Estimated by a model fitted to DFT

cubic GaP, Na dopant on a Ga site paired with a Ni interstitial
functional: ML-predicted HSE06
binding energy (energy released on pairing) for Na_Ga′ + Ni_i• → (Na_Ga–Ni_i)×: 1.58 eV

4H-SiC (P63mc), interstitial K next to interstitial O
functional: ML-predicted HSE06
remark: shallow levels aren't counted
trap level Et − Ev (-/+): 2.11 eV

HfZrO4 (Pc), B on Zr's site next to interstitial Zr, an ordered alloy
functional: ML-predicted HSE06
binding energy (energy released on pairing) for B_Zr′ + Zr_i′ → (B_Zr–Zr_i)′′: 2 eV

cubic Sc2O3 (Ia-3, cubic), Zr dopant on a Sc site paired with a C interstitial
functional: ML-predicted HSE06
binding energy (energy released on pairing) for Zr_Sc′ + C_i′′ → (Zr_Sc–C_i)′′′: 0.51 eV

rutile GeO2 (P42/mnm, tetragonal), O-vacancy-assisted migration of O-site C, net charge 0
functional: ML-r2SCAN
migration barrier: 2.63 eV

InGaZnO4 (P2/m, monoclinic), Cd dopant on an In site paired with a P dopant on a Ga site, an ordered alloy
functional: ML-estimated HSE06
remark: shallow levels aren't counted
trap level Et − Ev (+/2+): 0.07 eV

monoclinic ZrO2 (P21/c, monoclinic), Ca dopant on a Zr site paired with a Na dopant on a Zr site
functional: estimated HSE06
binding energy (energy released on pairing) for Ca_Zr× + Na_Zr• → (Ca_Zr–Na_Zr)•: 1.03 eV

wurtzite AlN (P63mc, hexagonal), As dopant on a N site paired with a vanadium interstitial
functional: surrogate HSE06
binding energy (energy released on pairing) for Fermi energy at mid-gap: 0.58 eV

monoclinic HfO2, Ta dopant on a Hf site paired with a K interstitial
functional: estimated HSE06
binding energy (energy released on pairing) for Ta_Hf• + K_i• → (Ta_Hf–K_i)••: -0.09 eV

wurtzite GaN (P63mc, hexagonal), N-vacancy-assisted migration of N-site Br, triply positive
functional: ML-estimated r2SCAN
migration barrier: 3.9 eV

wurtzite BeO (P63mc, hexagonal), interstitial vanadium diffusion, doubly positive
functional: ML-predicted HSE06
migration barrier: 1.92 eV

zircon-type HfSiO4, Cd dopant on a Hf site paired with a Ti dopant on a Hf site
functional: surrogate HSE06
binding energy (energy released on pairing) for Fermi energy at mid-gap: 0.23 eV